cubic Li₄Si [P2₁3]
functional: ML-r2SCAN shifted to the HSE06 gap
maximum theoretical PV efficiency for a 0.5-micrometer-thick absorber (direct absorption only): 12.8 %

monoclinic C₁₂H₁₄BiBr₅N₂ [P2₁]
functional: ML-r2SCAN+rVV10 shifted to the HSE06 gap
maximum theoretical PV efficiency for a 0.5-micrometer-thick absorber (direct absorption only): 10.8 %

monoclinic Ac₃AlO₆ [P2₁/c]
functional: ML-r2SCAN shifted to the HSE06 gap
maximum theoretical PV efficiency for a 0.5-micrometer-thick absorber (direct absorption only): 0.0 %

monoclinic F₁₂Mg₂MnPtSn₂ [C2/c]
functional: ML-r2SCAN+U shifted to the HSE06 gap
maximum theoretical PV efficiency for a 0.5-micrometer-thick absorber (direct absorption only): 0.5 %

orthorhombic BrCaS₂V [Cmcm]
functional: ML-r2SCAN shifted to the HSE06 gap
maximum theoretical PV efficiency for a 0.5-micrometer-thick absorber (direct absorption only): 24.4 %

CaPu2MgAg4Cl16 [R3m]
functional: ML-r2SCAN+rVV10 shifted to the HSE06 gap
maximum theoretical PV efficiency for a 0.5-micrometer-thick absorber (direct absorption only): 27.3 %

orthorhombic FrH₃Pt [Imma]
functional: ML-r2SCAN shifted to the HSE06 gap
maximum theoretical PV efficiency for a 0.5-micrometer-thick absorber (direct absorption only): 1.7 %

LuH8C13N6O5 [Pbcn]
functional: ML-r2SCAN+rVV10 shifted to the HSE06 gap
maximum theoretical PV efficiency for a 0.5-micrometer-thick absorber (direct absorption only): 2.7 %

monoclinic Be₃Hg₇Si₃Te₁₆ [Pc]
functional: ML-r2SCAN+rVV10 shifted to the HSE06 gap
maximum theoretical PV efficiency for a 0.5-micrometer-thick absorber (direct absorption only): 29.3 %

Na7Sc2ZnOsO10 [P21/c]
functional: ML-r2SCAN shifted to the HSE06 gap
maximum theoretical PV efficiency for a 0.5-micrometer-thick absorber (direct absorption only): 4.1 %

orthorhombic potassium tetrathiophosphate [Pnma]
functional: ML-r2SCAN+rVV10 shifted to the HSE06 gap
maximum theoretical PV efficiency for a 0.5-micrometer-thick absorber (direct absorption only): 0.0 %

orthorhombic CuSb₃SrTe₆ [Pmc2₁]
functional: ML-r2SCAN shifted to the HSE06 gap + SOC
maximum theoretical PV efficiency for a 0.5-micrometer-thick absorber (direct absorption only): 14.4 %

trigonal AgF₆GaSr [P-31c]
functional: ML-r2SCAN shifted to the HSE06 gap + SOC
maximum theoretical PV efficiency for a 0.5-micrometer-thick absorber (direct absorption only): 0.1 %

orthorhombic MnO₅Sr₂Y [Cmcm]
functional: ML-r2SCAN+U shifted to the HSE06 gap
maximum theoretical PV efficiency for a 0.5-micrometer-thick absorber (direct absorption only): 1.2 %

monoclinic Ag₂B₂HfO₆ [C2/m]
functional: ML-r2SCAN shifted to the HSE06 gap
maximum theoretical PV efficiency for a 0.5-micrometer-thick absorber (direct absorption only): 0.4 %

orthorhombic BiIn₂NaO₈ [Imm2]
functional: ML-r2SCAN+U shifted to the HSE06 gap
maximum theoretical PV efficiency for a 0.5-micrometer-thick absorber (direct absorption only): 8.2 %

tetragonal BaMnS₅Tl₂ [I4/mcm]
functional: ML-r2SCAN+rVV10 shifted to the HSE06 gap
maximum theoretical PV efficiency for a 0.5-micrometer-thick absorber (direct absorption only): 26.2 %

triclinic C₈H₂₀InN₃ [P-1]
functional: ML-r2SCAN+rVV10 shifted to the HSE06 gap
maximum theoretical PV efficiency for a 0.5-micrometer-thick absorber (direct absorption only): 0.0 %

trigonal SSe₃W₂ [P3m1]
functional: ML-r2SCAN+rVV10 shifted to the HSE06 gap
maximum theoretical PV efficiency for a 0.5-micrometer-thick absorber (direct absorption only): 15.3 %

monoclinic Bi₃S₆Y [P2₁/m]
functional: ML-r2SCAN+rVV10 shifted to the HSE06 gap
maximum theoretical PV efficiency for a 0.5-micrometer-thick absorber (direct absorption only): 16.8 %

H29C27N8Cl [P21/m]
functional: ML-r2SCAN+rVV10 shifted to the HSE06 gap
maximum theoretical PV efficiency for a 0.5-micrometer-thick absorber (direct absorption only): 0.5 %

trigonal Ba₂CaSe₃ [P-3m1]
functional: ML-r2SCAN+rVV10 shifted to the HSE06 gap
maximum theoretical PV efficiency for a 0.5-micrometer-thick absorber (direct absorption only): 2.7 %

orthorhombic LaP₃S₁₂Y₂ [Pna2₁]
functional: ML-r2SCAN+rVV10 shifted to the HSE06 gap
maximum theoretical PV efficiency for a 0.5-micrometer-thick absorber (direct absorption only): 1.2 %

Ba3MoN4 [Pmn21]
functional: ML-r2SCAN shifted to the HSE06 gap
maximum theoretical PV efficiency for a 0.5-micrometer-thick absorber (direct absorption only): 5.6 %